formula  symmetry  system  functional  remark  result
Nb2O5(111) on top of Bi4Si3O12(100)  -  -  ML-r2SCAN+rVV10  this method failed a lab check  work of separation 0.94 J/m²
La4Ge2Sn  I4_1/amd  (112)-oriented surface  ML-DFT-r2SCAN  -  surface energy 0.89 J/m2
Y9Al4In2Si12  C2/m  -  ML-DFT-r2SCAN  -  shear modulus 56 GPa
BaCu3Ni4(P2O7)4  P2  -  ML-r2SCAN+U  -  energy of formation -2.15 eV/atom